Estimated by a model fitted to DFT

* monoclinic HfO2 (P21/c), F on O's site next to interstitial Fe: ML-predicted HSE06 pair binding energy (F_{O}[+1] + Fe_{i}[0] ⇌ (F_{O}-Fe_{i})[+1], > 0 is attractive) 0.19 eV
* GaAs, C interstitial neighboring substitutional Ag on the Ga site: ML-estimated HSE06 pair binding energy (Ag_{Ga}[-1] + C_{i}[0] ⇌ (Ag_{Ga}-C_{i})[-1], > 0 is attractive) 0.82 eV
* β-SiC, substitutional Sc on the C site neighboring substitutional S on the C site: ML-predicted HSE06 pair binding energy (S_{C}[+2] + Sc_{C}[+1] ⇌ (S_{C}-Sc_{C})[+3], > 0 is attractive) -0.35 eV
* GaN, interstitial N neighboring substitutional Cu on the Ga site: surrogate HSE06 pair binding energy (E_F = E_v + E_g/2, > 0 is attractive) 1.9 eV
* beta-Ga2O3, F interstitial neighboring substitutional Sb on the Ga site: ML-HSE06 pair binding energy (Sb_{Ga}[+2] + F_{i}[-1] ⇌ (Sb_{Ga}-F_{i})[+1], > 0 is attractive) 1.07 eV
* AlN, Na interstitial neighboring a K interstitial: estimated HSE06 pair binding energy (K_{i}[-1] + Na_{i}[+1] ⇌ (K_{i}-Na_{i})[0], > 0 is attractive) 1.27 eV
* h-BN (P63/mmc), In on B's site next to Sn on B's site: ML-predicted HSE06 pair binding energy (In_{B}[0] + Sn_{B}[+1] ⇌ (In_{B}-Sn_{B})[+1], > 0 is attractive) -0.08 eV
* ZnSe, substitutional Si on the Zn site neighboring substitutional Ge on the Zn site: ML-estimated HSE06 pair binding energy (E_F = E_v + E_g/2, > 0 is attractive) -0.13 eV
* CuAu-type InGaAs2, substitutional Se on the As site neighboring substitutional Fe on the In site, an ordered alloy: ML-estimated HSE06 pair binding energy (Fe_{In}[-1] + Se_{As}[+1] ⇌ (Fe_{In}-Se_{As})[0], > 0 is attractive) 0.51 eV
* HfZrO4 (Pc), Cr interstitial neighboring substitutional Al on the Zr site, an ordered alloy: ML-estimated HSE06 pair binding energy (Al_{Zr}[-1] + Cr_{i}[+3] ⇌ (Al_{Zr}-Cr_{i})[+2], > 0 is attractive) 1.7 eV
* Si, Mn interstitial neighboring a substitutional Pt atom: ML-HSE06 pair binding energy (n-type limit, E_F = E_c, > 0 is attractive) 1.46 eV
* monoclinic ZrO2 (P21/c), In on Zr's site next to Nb on Zr's site: ML-predicted HSE06 pair binding energy (In_{Zr}[-1] + Nb_{Zr}[-1] ⇌ (In_{Zr}-Nb_{Zr})[-2], > 0 is attractive) -0.13 eV
* Ge, Cu interstitial neighboring a substitutional C atom: ML-estimated HSE06 pair binding energy (C_{Ge}[0] + Cu_{i}[+1] ⇌ (C_{Ge}-Cu_{i})[+1], > 0 is attractive) 0.03 eV
* beta-Si3N4, substitutional Zr on the Si site neighboring substitutional Hf on the Si site: surrogate HSE06 pair binding energy (Hf_{Si}[0] + Zr_{Si}[0] + h⁺ ⇌ (Hf_{Si}-Zr_{Si})[+1], > 0 is attractive) 0.06 eV
* α-quartz SiO2 (P3221), interstitial O neighboring a Cu interstitial: surrogate HSE06 pair binding energy (Cu_{i}[-1] + O_{i}[-2] ⇌ (Cu_{i}-O_{i})[-3], > 0 is attractive) -0.59 eV
* CdTe, Fe interstitial neighboring substitutional Br on the Te site: ML-predicted HSE06 pair binding energy (Br_{Te}[+1] + Fe_{i}[+1] ⇌ (Br_{Te}-Fe_{i})[+2], > 0 is attractive) -0.18 eV
* diamond (C), H interstitial neighboring a Cl interstitial: ML-predicted HSE06 pair binding energy (Cl_{i}[+1] + H_{i}[0] ⇌ (Cl_{i}-H_{i})[+1], > 0 is attractive) 1.58 eV
* α-Al2O3 (R-3c), interstitial Cu next to interstitial H: estimated HSE06 pair binding energy (Cu_{i}[+1] + H_{i}[+1] ⇌ (Cu_{i}-H_{i})[+2], > 0 is attractive) 0.04 eV
* zinc-blende GaSb (F-43m), Ge on Ga's site next to a vacancy of Ga: ML-HSE06 pair binding energy (Ge_{Ga}[+1] + V_{Ga}[-1] ⇌ (Ge_{Ga}-V_{Ga})[0], > 0 is attractive) 0.34 eV
* bixbyite In2O3 (Ia-3), Cd on In's site next to a vacancy of In: ML-estimated HSE06 pair binding energy (Cd_{In}[0] + V_{In}[+2] ⇌ (Cd_{In}-V_{In})[+2], > 0 is attractive) 1.28 eV
* 2H-MoS2, substitutional Ta on the Mo site neighboring substitutional Cu on the Mo site: ML-predicted HSE06 pair binding energy (E_F = E_v + E_g/2, > 0 is attractive) -0.27 eV
* Cu2O (Pn-3m), Al on Cu's site next to interstitial Ni: ML-HSE06 pair binding energy (neutral defects, > 0 is attractive) 0.15 eV
* zircon (ZrSiO4), substitutional Re on the Si site neighboring substitutional Cd on the Si site: estimated HSE06 pair binding energy (Cd_{Si}[-2] + Re_{Si}[+3] ⇌ (Cd_{Si}-Re_{Si})[+1], > 0 is attractive) 1.97 eV
* 2H-WS2 (P63/mmc), substitutional Sc on the W site neighboring substitutional Be on the W site: ML-HSE06 pair binding energy (Be_{W}[-1] + Sc_{W}[-1] ⇌ (Be_{W}-Sc_{W})[-2], > 0 is attractive) 0.47 eV